Approximate values: calculated results with some random noise added.

Q: What is the approximate DFT-HSE06 segregation energy from bulk In0.5Ga0.5P for Cu_i at the In0.5Al0.5P/In0.5Ga0.5P(001) heterointerface (1.55×10¹⁴/cm²)? A: -0.08 eV.
Entry for interfacial As-site Se in the In0.25Ga0.75As/GaAs(001) heterostructure (1.56×10¹⁴/cm²): approximate DFT-HSE06 segregation energy from bulk GaAs = -0.06 eV.
The segregation energy from bulk In0.5Ga0.5As for Cd replacing Al, Ga or In at the interface of In0.5Al0.5As grown on (001) In0.5Ga0.5As (1.44×10¹⁴/cm²), according to approximate DFT-HSE06, is -0.02 eV.
This section concerns Ga substituting for Ge or Si at the interface of Ge grown on Si0.25Ge0.75(001) (1.59×10¹⁴/cm²) (remark: the alloy is an ordered stand-in), whose segregation energy relative to bulk germanium in approximate DFT-HSE06 is about 0.0 eV.
Applied to B in place of Ge or Si at the interface of Si on Si0.75Ge0.25(001) (1.66×10¹⁴ per cm²) (remark: the alloy is an ordered stand-in), approximate DFT-r2SCAN gives the segregation energy relative to bulk silicon as about -0.16 eV.
As for Tl in place of Ge at the interface of GaAs on Ge(110) (1.46×10¹⁴ per cm²), the segregation energy relative to bulk germanium with approximate DFT-HSE06 comes out at -0.07 eV.
Evaluating the segregation energy from bulk GaSb for interfacial Ga-site Cd in the InAs/GaSb(001) heterostructure (1.33×10¹⁴/cm²) with approximate DFT-HSE06 gives about -0.11 eV.
Approximate DFT-r2SCAN | the Si0.5Ge0.5/Si(110) heterojunction with Al on an interfacial Ge or Si site (0.6×10¹⁴/cm²) (remark: the alloy is an ordered stand-in) | segregation energy relative to bulk silicon | about -0.3 eV
In approximate DFT-r2SCAN, the segregation energy from bulk Al0.5Ga0.5As associated with Si in place of Al or Ga at the interface of Al0.5Ga0.5As on GaAs(001) (1.56×10¹⁴ per cm²) is -0.1 eV.
Within approximate DFT-r2SCAN, the segregation energy from bulk In0.5Ga0.5P for Cu_i at the In0.5Al0.5P/In0.5Ga0.5P(001) heterointerface (1.55×10¹⁴/cm²) comes to -0.13 eV.
Checked the approximate DFT-r2SCAN segregation energy relative to bulk silicon for Se replacing Ge or Si at the interface between Ge and the Si(001) substrate (0.84×10¹⁴/cm²) and got about 0.1 eV.
For a system consisting of Ga substituting for Al or In at the In0.5Al0.5As/InP(001) interface (1.43×10¹⁴/cm²), the approximate DFT-r2SCAN segregation energy from bulk InP is about -0.02 eV.
Note that the approximate DFT-r2SCAN segregation energy relative to bulk germanium for Tl in place of Ge or Si at the interface of Ge on Si0.25Ge0.75(001) (1.59×10¹⁴ per cm²) (remark: the alloy is an ordered stand-in) is 0.03 eV.
